Note: every value here is a machine-learned estimate of the named method's result; none was calculated or measured. Some random noise has been added.

We consider interstitial B at the buried interface of Ti-covered SiGe(110) (remark: an idealized interface), for which the ML-predicted r2SCAN best-site segregation energy (interface minus semiconductor interior) is -2.7 eV.
Method: ML-predicted HSE06; property: defect-pair binding energy; structure: the Ca-on-Mo substitution immediately neighbouring substitutional P on the Mo site in monolayer MoSe2 (remark: all defects neutral); value: about 1.19 eV.
The ML-predicted HSE06 prediction for the pairwise binding energy of a defect pair in rutile GeO2 with the Cl_O substitutional defect next to substitutional Sb on the Ge site (remark: all defects neutral) is 0.34 eV.
Method: ML-predicted r2SCAN; property: interface segregation energy; structure: a single B atom replacing Ge at the Ge(111) face beneath a layer of TaGe2 (remark: an idealized interface); value: about -0.47 eV.
Method: ML-predicted r2SCAN; property: film-substrate work of separation (including relaxation, with the impurity remaining on the surface where it is more stable); structure: B-ended TaB2(0001) (aluminium diboride structure) covered first with N at 0.62 monolayer coverage and then with Cu(111) (remark: not checked against measurements); value: 0.2 J/m².
At the ML-predicted HSE06 level, the pair binding strength (energy by which the neutral pair lies below its separate neutral constituents) for substitutional Mn and Pt on the Ge sublattice in adjacent positions in the germanium lattice is 0.6 eV.
As for Pd(111)/ZnO(10-10) (wurtzite structure) with 9.0 atoms/nm² of Cl between film and substrate (remark: this method failed a lab check: a work of adhesion's change between two substrates), the work of separation (relaxed, with the impurity staying on whichever surface gives the lower energy) with ML-predicted r2SCAN+rVV10 comes out at about 0.71 J/m².
Note on the nearest-neighbour configuration of Re occupying one Ge site and the Re_Ge substitutional defect in Ge (Fd-3m) (remark: all defects neutral): defect-defect binding energy with ML-predicted HSE06 is 1.9 eV.
If you need the binding energy (separated minus paired, all defects neutral) for a vacancy on the Hf sublattice and a single Na atom replacing Hf on neighbouring sites in monoclinic HfO2, ML-predicted HSE06 gives about 0.1 eV.
Q: What is the ML-predicted HSE06 complex binding energy (sum of the two neutral formation energies minus that of the neutral pair) for Pd at a site normally held by Ge directly beside the Sb-on-O substitution in rutile GeO2? A: 1.84 eV.
The short answer is that the ML-predicted HSE06 pair binding energy (neutral charge states, negative if unbound) for a complex of H at an interstitial site and a single Ta atom replacing Al at nearest-neighbour separation in α-Al2O3 is 2.3 eV.
For germanium containing a single Ni interstitial attached to a single Bi4V defect, the interstitial binding energy (relative to the existing neutral cluster and a distant neutral interstitial, positive if bound) at the ML-predicted HSE06 level of theory is about 1.01 eV.
In the case of the nearest-neighbour pair of the S_i defect and substitutional S on the Se site in zinc-blende ZnSe, the complex binding energy (sum of the two neutral formation energies minus that of the neutral pair) from ML-predicted HSE06 is about 0.7 eV.
We consider the W/Si(110) heterointerface hosting interstitial Mn (remark: an idealized interface), for which the ML-predicted r2SCAN dopant segregation energy is about -2.2 eV.
Entry for the TiN(001)/NaCl(001) (rock salt structure) junction incorporating Cl at a coverage of 0.17 ML (remark: not checked against measurements): ML-predicted r2SCAN relaxed work of adhesion = about 0.11 J/m2.
ML-predicted r2SCAN | polar orthorhombic hafnia-type ZrO2(210) covered first with a sheet density of 1.0e15 F atoms per cm² and then with Mo(110) (remark: not checked against measurements) | relaxed separation work | about 1.1 J/m²
Next is an interface between W (bcc) and Ge(110) containing an extra Zr atom between lattice sites (remark: an idealized interface), where ML-predicted r2SCAN puts the dopant segregation energy (best interface site relative to the semiconductor interior, negative if the interface is preferred) at -3.2 eV.
